Rough figures, taken from calculations and perturbed at random

gallium nitride (GaN), P_{N}–H_{i} complex by approximate HSE06 → binding energy (positive if they attract) (P_N(0) + H_i(-1) → P_N–H_i(-1)) 0.46 eV
monoclinic hafnium oxide, In_{Hf}–Va_{O} complex by approximate HSE06 → transition level above valence band (-1/-2) 5.45 eV
4H-silicon carbide, B_{C}–Va_{Si} complex by approximate HSE06 (remark: B_C–v_Si(-1) can rearrange into a lower defect; B_C–v_Si can rearrange into a lower defect; v_Si can rearrange into a lower defect) → binding energy (positive if they attract) (Fermi level at mid-gap) 0.82 eV